Crystal	Space group	Functional	Energy of the next same-spin conduction band above the lowest conduction band [eV]
orthorhombic Mg2MnN3	No. 36	ML-r2SCAN	0.05
orthorhombic ZnVP2O7	No. 26	ML-r2SCAN+U	0.86
monoclinic K2FePO3F4	No. 14	ML-r2SCAN+U	0.00
hexagonal NpBr3	No. 176	ML-r2SCAN+rVV10	0.00
orthorhombic YbCr(PO4)2	No. 59	ML-r2SCAN+U	0.01
monoclinic SrCu2F6	No. 12	ML-r2SCAN	0.02
Cu4NpPu3S8	R-3m	ML-r2SCAN+rVV10	0.01
rhombohedral Li2ZnNiSnO5	No. 148	ML-r2SCAN+U	1.51
orthorhombic Cs2CrBr2Cl2	No. 64	ML-r2SCAN+U+rVV10	0.00
monoclinic RaHfMnMoS7	No. 10	ML-r2SCAN+rVV10	0.05
trigonal KVW2O8	No. 164	ML-r2SCAN+U	1.15
monoclinic GdYSc6Fe8O24	No. 6	ML-r2SCAN+U	0.03
monoclinic NpTlAsPO8	No. 10	ML-r2SCAN	0.02
K2RbVCl6	R3	ML-r2SCAN+U	1.40
C18H8CuF4P2O4	P-1	ML-r2SCAN+rVV10	0.46
rhombohedral Cr4O3F5	No. 148	ML-r2SCAN+U	0.07
monoclinic Sr2ScRuO6	No. 14	ML-r2SCAN	0.37
triclinic HTlNiO3	No. 2	ML-r2SCAN+U	1.65
orthorhombic La2MnS3F2	No. 25	ML-r2SCAN	0.33
monoclinic MnInTeO6	No. 15	ML-r2SCAN+U	0.16
monoclinic Sr2AgNpO6	No. 12	ML-r2SCAN	0.19
monoclinic KUTiCl6	No. 15	ML-r2SCAN+U	0.00
Ca3EuIn2I8Cl2	P-1	ML-r2SCAN+rVV10	0.15
hexagonal Ba5Cr3O12Cl	No. 173	ML-r2SCAN+U	0.00
BaNi(CrO4)2	P-42m	ML-r2SCAN+U	0.03
cubic PaMn3Cr4O12	No. 204	ML-r2SCAN+U	0.00
trigonal KTlPuCl6	No. 163	ML-r2SCAN+rVV10	0.00
Fr2CrBr2O2	Cmce	ML-r2SCAN+U+rVV10	0.01
triclinic NiHf(PO4)2	No. 1	ML-r2SCAN+U	0.06
monoclinic K2MgUSe4	No. 10	ML-r2SCAN+rVV10	0.21
triclinic EuAsO2(SeO3)2	No. 2	ML-r2SCAN	0.13
tetragonal SrScMnWO6	No. 82	ML-r2SCAN+U	0.07